Surrogate-model predictions for real and hypothetical materials (not calculations):

ML-r²SCAN+rVV10 run on amorphous aluminum lithium titanium oxide (Li/(Al+Li+Ti) = 0.16, Ti/(Al+Li+Ti) = 0.1) (remark: a learned potential made the glass) finished: Young's modulus = 138 GPa
ML-r²SCAN run on crystalline Mo3ScN4 on amorphous HfO2 (remark: a learned potential made the glass) finished: unrelaxed work of separation = 2.17 J/m²
ML-r²SCAN run on YGa/AlN(10-10) metal-semiconductor junction finished: interface energy = 1.51 J/m²
ML-r²SCAN+rVV10 run on Ca(100) [Fm-3m] on Nb5Ge3(110) [I4/mcm] (remark: this method failed a lab check) finished: work of separation = 2.05 J/m²
ML-r²SCAN run on Bi3RbGeS7 in P6_3 finished: electron effective mass = 0.61 m_e
ML-r²SCAN run on intermetallic HoTaZn2 in R-3m (remark: without LO-TO splitting) finished: highest zone-center phonon = 204 cm-1
ML-r²SCAN+rVV10 run on YSbSe4(021) slab in P2_1/c finished: ionization potential = 5.76 eV
ML-r²SCAN with HSE06 band edges run on double perovskite PtMgLa2O6, point defect Sr_O (remark: further charges may be stable) finished: transition level above valence band (0/-1) = 2.38 eV
an ML model of a dielectric-dependent hybrid with spin–orbit coupling run on junction between PbTiO3 and AgSbO3, strained to PbZr0.75Ti0.25O3 (001) (remark: this method failed a lab check) finished: electron barrier from the first layer into the second = -1.86 eV
ML-r²SCAN run on RuB2/In2AsP(110) metal-semiconductor junction finished: interface energy = 1.33 J/m²
ML-G0W0 with spin-orbit coupling run on InScZrK2S6 in C222_1 finished: predicted band gap = 2.89 eV
ML-r²SCAN run on AlGaTeO6 in P4_2nm finished: electron effective mass = 0.34 m_e